Machine-learning estimates, not calculations

monoclinic HfO2 (space group P21/c), Ta on Hf's site next to W on Hf's site | ML-HSE | complex binding energy (Ta_Hf[+] + W_Hf[+] -> (Ta_Hf–W_Hf)[2+], energy cost of separating the pair): -0.12 eV
IGZO (InGaZnO4) (space group P2/m), Li atom occupying an In lattice site next to a Si atom occupying a Ga lattice site, ordered mixed crystal | ML-estimated HSE | complex binding energy (EF at the CBM, energy cost of separating the pair): 0.73 eV
orthorhombic yttrium fluoride (space group Pnma), interstitial Ta (Ta_i) diffusion, q=+2 | estimated r²SCAN | migration barrier: 1.64 eV
cubic diamond (carbon), substitutional Be impurity next to a K interstitial defect | ML-predicted HSE (remark: shallow levels aren't counted) | (0/-) thermodynamic transition level above the valence band edge: 1.62 eV
zinc telluride (ZnTe), C interstitial defect next to a Cr interstitial defect | ML-predicted HSE (remark: shallow levels aren't counted) | (2+/+) thermodynamic transition level above the valence band edge: 0.19 eV
antiferrodistortive strontium titanate, Ga atom occupying a Ti lattice site next to a Sc atom occupying a Ti lattice site | ML-estimated HSE | complex binding energy (Ga_Ti[+] + Sc_Ti[-] + h⁺ -> (Ga_Ti–Sc_Ti)[+], energy cost of separating the pair): 0.25 eV
zinc-blende GaAs (space group F-43m), Na on Ga's site next to Si on As's site | ML-predicted HSE (remark: shallow levels aren't counted) | (2-/3-) thermodynamic transition level above the valence band edge: 1.2 eV
cubic Y2O3 (space group Ia-3), Cu on Y's site next to Ga on Y's site | surrogate HSE | complex binding energy (Cu_Y[2-] + Ga_Y[2-] -> (Cu_Y–Ga_Y)[4-], energy cost of separating the pair): -0.48 eV
fluorite-type cobalt disilicide (space group Fm-3m), O–vacancy pair moving on the Co sublattice | ML-predicted r²SCAN | migration barrier: 3.63 eV
silicon (Si), substitutional Ag impurity next to a substitutional vanadium impurity | ML-estimated HSE | complex binding energy (Ag_Si[-] + vanadium_Si[0] -> (Ag_Si–vanadium_Si)[-], energy cost of separating the pair): 1.47 eV
magnesium oxide (MgO), Y atom occupying a Mg lattice site next to a Ni interstitial defect | ML-HSE | complex binding energy (Y_Mg[+] + Ni_i[+] -> (Y_Mg–Ni_i)[2+], energy cost of separating the pair): -0.46 eV
wurtzite BeO (space group P63mc), Fe on Be's site next to interstitial C | ML-predicted HSE (remark: shallow levels aren't counted) | (2-/4-) thermodynamic transition level above the valence band edge: 9.06 eV
low quartz (silica), C atom occupying a Si lattice site next to a Se atom occupying an O lattice site | ML-predicted HSE | complex binding energy (EF at the CBM, energy cost of separating the pair): 2.1 eV
monoclinic zirconia (space group P2_1/c), Ta atom occupying a Zr lattice site next to a K interstitial defect | surrogate HSE (remark: shallow levels aren't counted) | (+/0) thermodynamic transition level above the valence band edge: 4.97 eV
alpha-quartz germanium dioxide (space group P3_121), In atom occupying a Ge lattice site next to a Si atom occupying a Ge lattice site | surrogate HSE | complex binding energy (In_Ge[0] + Si_Ge[0] -> (In_Ge–Si_Ge)[0], energy cost of separating the pair): 0.31 eV
beta-gallium oxide (space group C2/m), B atom occupying a Ga lattice site next to a Ti atom occupying a Ga lattice site | ML-HSE | complex binding energy (EF at midgap, energy cost of separating the pair): 0.15 eV
ordered zinc blende Si0.5Ge0.5 (space group F-43m), interstitial S (S_i) diffusion, q=+1 | ML-r²SCAN | migration barrier: 1.17 eV
β-silicon nitride (space group P6_3/m), interstitial Zn (Zn_i) diffusion, q=0 | ML-predicted r²SCAN | migration barrier: 0.12 eV
hexagonal boron nitride (space group P6_3/mmc), interstitial Cr (Cr_i) diffusion, q=+2 | surrogate HSE | migration barrier: 0.36 eV
TiO2 (space group P42/mnm), Ag migration by the interstitial mechanism, rutile, charge +3 | surrogate HSE | migration barrier: 0.76 eV
cadmium telluride (CdTe), Sb–vacancy pair moving on the Cd sublattice, q=+1 | surrogate HSE | migration barrier: 1.57 eV
fluorite calcium fluoride, Ga atom occupying a F lattice site next to an Y atom occupying a Ca lattice site | estimated HSE | complex binding energy (Ga_F[4+] + Y_Ca[+] -> (Ga_F–Y_Ca)[5+], energy cost of separating the pair): -1.36 eV
ordered Hf0.5Zr0.5O2 (space group Pc), Sc atom occupying a Zr lattice site next to a H interstitial defect, ordered mixed crystal | surrogate HSE | complex binding energy (Sc_Zr[0] + H_i[+] -> (Sc_Zr–H_i)[+], energy cost of separating the pair): 0.19 eV
4H-silicon carbide, Ti atom occupying a Si lattice site next to a Cr interstitial defect | surrogate HSE | complex binding energy (Ti_Si[0] + Cr_i[-] -> (Ti_Si–Cr_i)[-], energy cost of separating the pair): 1.1 eV